CsBi(CO3)2(-112) slab [P-1, triclinic] by ML-DFT (r2SCAN) => surface energy 0.23 J/m²
La2Y6ScCl3O12(100) slab [Pa-3, cubic] by ML-DFT (r2SCAN) => surface energy 0.96 J/m²
Zr2CuN(110) slab [Cmcm, orthorhombic] by ML-DFT (r2SCAN) => surface energy 1.86 J/m²
PtSiO4(110) slab [P21212, orthorhombic] by ML-DFT (r2SCAN) => surface energy 1.58 J/m²
Zn4MnO4Se(100) slab [I-4, tetragonal] by ML-DFT (r2SCAN) => surface energy 0.92 J/m²
Ca3Co2H12(0001) slab [P-3m1, trigonal] by ML-DFT (r2SCAN) => surface energy 0.49 J/m²
BaCa5(10-10) slab [P6/mmm, hexagonal] by ML-DFT (r2SCAN) => surface energy 0.46 J/m²
UMo13P9(0001) slab [P-6m2, hexagonal] by ML-DFT (r2SCAN) => surface energy 2.15 J/m²